Estimated by a model fitted to DFT

Ru(0001) on Al-ended Ta2AlC(0001) (211 MAX structure) by ML-estimated r2SCAN+rVV10 (remark: this method has passed no lab check, and failed one on pairs that react) -> work of separation 4.7 J/m²
P-31m Ta2N(10-10) on I4/m Ti5Te4(110) by ML-estimated r2SCAN+rVV10 -> work of separation 1.9 J/m²
P63/mcm Zr5Si3(0001) deposited on R-3m NaErS2(0001) by ML-estimated r2SCAN+rVV10 (remark: this method failed a lab check: work of separation) -> work of separation 1.5 J/m²
Fd-3m Si(100) deposited on R-3m KLaO2(0001) by ML-estimated r2SCAN+rVV10 -> work of separation 0.6 J/m²
Y(0001) on top of HfSi2(111) (C49 structure) by ML-estimated r2SCAN+rVV10 (remark: this method has passed no lab check, and failed one on pairs that react) -> work of separation 3.2 J/m²
R-3m PdCoO2(01-15) deposited on P4mm PbTiO3(100) by ML-estimated r2SCAN+rVV10 (remark: this method failed a lab check: work of separation) -> work of separation 1.6 J/m²
Cmcm LaRh(001) deposited on P4/nmm AgLaOS(001) by ML-estimated r2SCAN+rVV10 (remark: this method failed a lab check: work of separation) -> work of separation 2.2 J/m²
R-3m CdCl2(0001) on R-3m AgScO2(01-12) by ML-estimated r2SCAN+rVV10 -> work of separation 0.4 J/m²
P-6m2 TaN(11-20) on R-3c NaNO3(0001) by ML-estimated r2SCAN+rVV10 (remark: this method failed a lab check: work of separation) -> work of separation 3.4 J/m²
TiN(001) on top of Al-terminated Ta2AlC(0001) (211 MAX structure) by ML-estimated r2SCAN+rVV10 (remark: this method has passed no lab check, and failed one on pairs that react) -> work of separation 1.6 J/m²
Pbcn AlTaO4(010) deposited on F-43m YNiBi(110) by ML-estimated r2SCAN+rVV10 -> work of separation 1.1 J/m²
P6/mmm YCu5(11-21) deposited on P63/mmc C(0001) by ML-estimated r2SCAN+rVV10 -> work of separation 0.8 J/m²
Fm-3m ScB12(110) on Ia-3 Gd2O3(110) by ML-estimated r2SCAN+rVV10 (remark: this method failed a lab check: work of separation) -> work of separation 2.5 J/m²
P42/mnm CoGa3(001) deposited on Pca21 PtGeSe(100) by ML-estimated r2SCAN+rVV10 (remark: this method failed a lab check: work of separation) -> work of separation 2.3 J/m²
P4/mmm MnGa(001) deposited on I4/mmm TaNi2(112) by ML-estimated r2SCAN+rVV10 -> work of separation 4.3 J/m²
R-3c LaCuO3(01-12) deposited on Fm-3m TbTe(100) by ML-estimated r2SCAN+rVV10 -> work of separation 4.1 J/m²
Ibam Ti6Ge5(110) deposited on P42/nmc HfO2(100) by ML-estimated r2SCAN+rVV10 (remark: this method failed a lab check: work of separation) -> work of separation 1.5 J/m²
Cmcm V2B3(010) deposited on Fm-3m HfC(100) by ML-estimated r2SCAN+rVV10 -> work of separation 3.8 J/m²
Ni(111) on top of TiAl-terminated Ti3AlN(111) (antiperovskite structure) by ML-estimated r2SCAN+rVV10 (remark: this method has passed no lab check, and failed one on pairs that react) -> work of separation 4.9 J/m²
Fm-3m DyH2(110) deposited on P2/c InTaO4(110) by ML-estimated r2SCAN+rVV10 (remark: this method failed a lab check: work of separation) -> work of separation 2.7 J/m²
Pm-3m CuAu3(110) deposited on P63/m Nb3Se4(10-10) by ML-estimated r2SCAN+rVV10 -> work of separation 1.5 J/m²
P6/mmm ThIr5(10-10) deposited on Fddd TiSi2(111) by ML-estimated r2SCAN+rVV10 -> work of separation 4.2 J/m²
R-3m RbSmSe2(10-14) on Fm-3m K2Pt(110) by ML-estimated r2SCAN+rVV10 -> work of separation 0.5 J/m²
Fm-3m Co2FeAl(110) deposited on P63mc BeO(10-10) by ML-estimated r2SCAN+rVV10 (remark: this method failed a lab check: work of separation) -> work of separation 0.8 J/m²